Estimates, from a fitted model

# ML-estimated maximum zone-centre phonon frequency [THz]
SrAs2 | 6.96
TlSi3PO9 | 38.3